Within ML-r2SCAN+rVV10, CuBSe$_{2}$(103) (I-42d) deposited on NbO(110) (Pm-3m) (remark: this method failed a lab check) is found to have a work of separation of 1.68 J/m². Neutral V$_{O}$ in BaBi$_{2}$O$_{4}$ (No. 15) (O-rich conditions) was studied in ML-r2SCAN+U, where its formation energy equals 3.46 eV. Within ML-r2SCAN+rVV10, the (010) facet of NaHfS$_{6}$ (No. 9) is found to have an ionization potential of 5.26 eV. C$_{9}$H$_{7}$BrO$_{2}$ (No. 2) was studied in ML-r2SCAN+rVV10, where its predicted band gap equals 2.96 eV. melt-quenched amorphous tin-germanium-arsenic-selenium (30 at.% Sn, 27 at.% Ge, 37 at.% As and 6 at.% Se) was studied in ML-r2SCAN+rVV10 (remark: a learned potential made the glass), where its Young's modulus equals 47.6 GPa. Within ML-r2SCAN+rVV10, amorphous Hf57Al30La9As4 oxide (remark: a learned potential made the glass) is found to have a Young's modulus of 138 GPa. Within ML-r2SCAN+rVV10, CuPd(110) in contact with ZnWO$_{4}$(010) (remark: this method failed a lab check) is found to have a work of separation of 0.98 J/m². Within ML-r2SCAN with HSE06 band edges, AlGaN$_{2}$(000-1) contacted by ZrVSi (remark: this method failed a lab check) is found to have an electron barrier of 1.94 eV. Within ML-DFT (r2SCAN), NdZnGa$_{3}$ (No. 107) is found to have a bulk modulus of 80 GPa. ScOMg (No. 129) was studied in ML-r2SCAN+rVV10, where its formation energy equals -2.17 eV per atom. the Ru host with Se solute at T = 600 K was studied in ML-DFT (r2SCAN), where its free energy of segregation to grain boundaries equals -1.23 eV. melt-quenched amorphous Al$_{17.7}$Ta$_{9}$Si$_{8}$O$_{65.2}$ was studied in ML-hybrid DFT (HSE06) (remark: a learned potential made the glass), where its predicted gap with tail states equals 5.00 eV. Within ML-DFT (r2SCAN), La$_{2}$Ge$_{3}$ (No. 2) is found to have a formation energy of -0.85 eV per atom. RbCr$_{3}$H$_{4}$NF$_{11}$ (No. 135) was studied in ML-r2SCAN+U, where its bulk modulus equals 50.4 GPa. Within ML-r2SCAN+rVV10, the IrTe$_{2}$/single-layer MoTe$_{2}$ junction is found to have a unrelaxed work of separation of 0.35 J/m². amorphous NbHfON (26.8 at.% Nb, 8.5 at.% Hf, 25.9 at.% O and 38.8 at.% N) was studied in ML-r2SCAN with HSE06's shift (remark: a learned potential made the glass; this method failed a lab check), where its predicted Tauc gap equals 2.81 eV. Ag$_{3}$CuS$_{2}$ (No. 88) was studied in ML-DFT (r2SCAN), where its mean linear thermal expansion at 300 K equals 20.5 ppm/K. Within ML-r2SCAN+rVV10, the (11-2) facet of In$_{5}$Ga$_{2}$O$_{12}$ (No. 12) is found to have a work function of 6.41 eV. Within ML-DFT (r2SCAN), melt-quenched amorphous Ge$_{22.4}$Al$_{13.1}$O$_{64.5}$ (remark: a learned potential made the glass) is found to have a static dielectric constant of 7.32. Within ML-DFT (r2SCAN), a (0 0 1)-oriented surface of HgLiPO4 (P-42_1m) (from the bulk band edges) is found to have an ionization potential of 6.57 eV. Within ML-DFT (r2SCAN), the amorphous SiO$_{2}$/HfO$_{2}$ interface modified by an oxide layer of 75 at.% V and 25 at.% Sr on a cation basis (remark: a learned potential made the glass; this method failed a lab check; the HfO2 is largely crystalline) is found to have a threshold shift of -0.470 V. melt-quenched amorphous Si/Y-doped HfO$_{2}$ (8 cation % Si and 5 cation % Y) was studied in ML-r2SCAN+rVV10 (remark: a learned potential made the glass), where its density equals 8.76 g/cm³. Within ML-r2SCAN with HSE06 band edges, V$_{F}$ in Li$_{5}$Gd$_{4}$Si$_{4}$O$_{16}$F (No. 82) (remark: further charges may be stable) is found to have a transition level above valence band (0/-1) of 5.95 eV. Within ML-DFT (r2SCAN), a dilute Mn dopant in hafnium metal (No. 194) is found to have a heat of solution from its element of 0.42 eV.